Estimates, from a fitted model

# ML-estimated formation enthalpy [eV/atom]; ML-estimated thermal conductivity [W/(m K)]; ML-estimated Debye temperature [kelvin]; ML-estimated compression modulus [GPa]; ML-estimated volume per atom [Å³]
HoTeI | -1.6 1.52 150 22 37.3
Ta2H8MoS4 | -0.40 2.73 280 36 12.23
Tb5Mg24 | -0.06 25.1 310 41 24.8
beryllium molybdate | -2.3 4.80 400 45 13.70
GdH2Cl (space group R-3m) | -1.3 3.46 280 45 15.00
RbH8O4F | -1.3 1.08 300 18 10.29
Mg3S4 | -1.4 2.75 420 58 19.86
Mn5P3 | -0.57 5.7 450 110 12.66
Si2Au | -0.03 16.2 320 110 17.73
MoCu (space group Pm-3m) | 0.12 61 400 200 13.75
SnEuBO4 | -2.7 2.88 350 75 13.57
PtEr | -1.2 29.9 210 120 20.9
Y2Ge4O11 | -2.6 6.1 540 160 11.78
Ti2PtO | -1.8 8.8 360 210 12.85
K2Sn3RuO9 | -1.9 2.98 380 100 14.56
Rb3N | 0.08 1.26 100 10 44.1